Learned estimates of DFT results for known or invented materials (not simulated directly).

Calculations on orthorhombic Si4Ti7V(001) surface (No. 70) with ML-DFT (r2SCAN) yield a vacuum work function of 3.78 eV.

With ML-DFT (r2SCAN), we obtain for orthorhombic CuMgO6Pt2 (No. 65) an elastic shear modulus of 66 GPa.

Calculations on I on Se's site in Mg2SeS (Pmmn) with ML-hybrid DFT (HSE06) (remark: further charges may be stable) yield a (+1/0) level relative to the valence band maximum of 3.21 eV.

With ML-DFT (PBEsol), we obtain for tetragonal FeHf2O8Ta(001) surface (No. 121) a surface energy per unit area of 1.11 J/m².

Calculations on tetragonal HfNb7Rh10Sc2(113) surface (No. 123) with ML-DFT (r2SCAN) yield a vacuum work function of 4.07 eV.

With ML-r²SCAN+rVV10 with HSE06 band edges, we obtain for the hexagonal ZnS(0001)A [4H polytype]/tetragonal BaMoO4(001) interface a valence band offset of ZnS with respect to BaMoO4 of 2.18 eV.

Calculations on tetragonal Ga6PtRh4Ti (No. 119) with ML-DFT (r2SCAN) yield an enthalpy of formation of -0.67 eV/atom.

Calculations on cubic N4YZr3 (No. 221) with ML-DFT (PBEsol) yield a bulk modulus K of 245 GPa.

Calculations on a two-layer Nb2FeSe6 slab with ML-r²SCAN+rVV10 (remark: this method failed a lab check) yield an ideal work of separation of 0.349 J/m².

With ML-r²SCAN with HSE06's shift, we obtain for melt-quenched amorphous Si–Al–O–N (34.1 at.% Si, 4.2 at.% Al, 35.8 at.% O and 25.9 at.% N) (remark: a learned potential made the glass; this method failed a lab check) an estimated E_Tauc of 5.35 eV.

Calculations on hexagonal AgCa4CuMg4P6 (No. 194) with ML-DFT (r2SCAN) yield an enthalpy of formation of -1.03 eV/atom.

With ML-DFT (r2SCAN), we obtain for cubic AuCu4Nd (No. 216) (remark: 4f levels left out) an estimated bandgap of 0.00 eV.